A fitted model's guesses

Sc6As3BiS2 in C2/m, No. 12 | ML-r2SCAN | average imaginary part of the interband relative permittivity (800–2500 nm): 6.9